A fitted model's guesses for materials that may not exist:

La7Nd24AlO48 (R-3)
functional: ML-HSE06
remark: 4f moments left out
magnetic moment: 0.000 Bohr magnetons per atom

Ca4Be12Ni15Bi16Pd5 (R3m)
functional: ML-r²SCAN
cohesive energy Ec including the spin-orbit interaction: 3.42 eV atom⁻¹

Ru5AlGe4 (P4/mmm)
functional: ML-r²SCAN
average elastic wave velocity vm: 2.99 km/s

Ba3BN3 (P4/mmm)
functional: ML-r²SCAN
vibrational part of the static dielectric constant: 28.1